crystal; symmetry; theory; ideal solar cell efficiency for a 0.5 μm thick absorber with direct absorption only [%]
DyBi2O4F; P4/mmm, no. 123; ML-r2SCAN shifted to the HSE06 gap; 3.8
BaNaSrAgP2; P1; ML-r2SCAN+rVV10 shifted to the HSE06 gap; 26.3